Estimated by a model fitted to DFT

* NbGe<sub>2</sub>(0001) (P6<sub>2</sub>22) deposited on Ir(111) (Fm-3m): ML-estimated r2SCAN+rVV10 W<sub>sep</sub> 4.44 J m⁻²
* P-31c Ti6O(0001) on P-3m1 TiSe2(0001): ML-estimated r2SCAN+rVV10 W<sub>sep</sub> 2.73 J m⁻²
* LaSeF(10-10) (P6<sub>3</sub>/mmc) deposited on PtGeSe(100) (Pca2<sub>1</sub>): ML-estimated r2SCAN+rVV10 W<sub>sep</sub> 0.55 J m⁻²
* P-3m1 ZrTe2(0001) on P21/c Ba3As14(010): ML-estimated r2SCAN+rVV10 (remark: this method failed a lab check: work of separation) W<sub>sep</sub> 0.25 J m⁻²
* Pm-3m Cu3Au(111) on R-3 ZnTiO3(0001): ML-estimated r2SCAN+rVV10 (remark: this method failed a lab check: work of separation) W<sub>sep</sub> 1.1 J m⁻²
* SrSn<sub>2</sub>As<sub>2</sub>(0001) (R-3m) deposited on As<sub>2</sub>S<sub>3</sub>(010) (P2<sub>1</sub>/c): ML-estimated r2SCAN+rVV10 (remark: this method failed a lab check: work of separation) W<sub>sep</sub> 0.32 J m⁻²
* P21/m TiS3(10-1) on Fm-3m CaF2(111): ML-estimated r2SCAN+rVV10 W<sub>sep</sub> 0.33 J m⁻²
* Na(110) on a SnO2-terminated BaSnO<sub>3</sub>(001) (cubic perovskite type) substrate: ML-estimated r2SCAN+rVV10 (remark: this method failed a lab check: a work of adhesion's change between two substrates) W<sub>sep</sub> 1.83 J m⁻²